Properties predicted by machine learning for real and hypothetical materials (not calculations)

ML-r²SCAN predicts that SrAg<sub>2</sub>TiO<sub>4</sub> (space group I222) (remark: without LO-TO splitting) has a highest zone-center phonon frequency of 726 cm-1.
ML-HSE06 predicts that CoAu2F8 (space group C2/m) has a predicted band gap of 0.95 eV.